Throughout this document, values are a machine-learned model's estimates of what the named functional would produce, not calculations or measurements. Some random noise has been added.

For an interstitial Ru atom at an interface site in the La2Ni3/Si(110) stack (remark: an idealized interface), we find the ML-estimated r2SCAN minimum segregation energy (interface minus semiconductor interior, at the most favourable site) to be -2.3 eV.
We consider Fe on the Zn sublattice with the Nb_i defect as its nearest neighbour in zinc-blende ZnS, for which the ML-estimated HSE06 complex binding energy (sum of the two neutral formation energies minus that of the neutral pair) is about 3.54 eV.
For the segregation energy (dopant energy at the best interface site minus that inside the semiconductor) for the Ru_i defect at an interface site in the Mo3Ga/Si(111) stack (remark: an idealized interface), the ML-estimated r2SCAN value is -2.4 eV.
Entry for the Te3V cluster in silicon with the Ru_i defect attached (remark: all defects neutral): ML-estimated HSE06 incremental interstitial binding energy = 1.16 eV.
In the case of Ag at an interstitial site attached to the dopant-decorated vacancy Bi4V in germanium, the trap binding energy (last interstitial only, all species neutral, positive if trapped) from ML-estimated HSE06 is about 0.81 eV.
